ML-r2SCAN+rVV10 with HSE06 band edges gives germanium-site iron in HgGeTe2 (space group No. 115) (in the growth that favours it most) (remark: further charges may be stable) a formation energy for EF in the middle of the band gap of 0.6 eV.
ML-r2SCAN with HSE06 band edges gives selenium-site fluorine in Zn2SeS (space group No. 115) (in the growth that favours it most) (remark: further charges may be stable) a formation energy for EF in the middle of the band gap of 1.0 eV.